Machine-learning estimates, not calculations

monoclinic HfO2, substitutional Ti on the Hf site and Ni at an interstitial site on neighbouring sites by ML-HSE06 → binding energy of the +3 complex 0.43 eV